Surrogate-model predictions

Ba3Nb2O8(0001)/Ba3V2O8(0001) stack by ML-predicted r2SCAN+rVV10 -> interfacial work of separation 1.5 J/m^2
Ti5Al2C3(0001)/Ti2GaN(10-11) stack by ML-predicted r2SCAN+rVV10 -> interfacial work of separation 4 J/m^2
hexagonal BN(0001)/SrAu2O4(110) stack by ML-predicted r2SCAN+rVV10 -> interfacial work of separation 0.3 J/m^2
V3Sn(100)/NbSe2(0001) stack by ML-predicted r2SCAN+rVV10 -> interfacial work of separation 2 J/m^2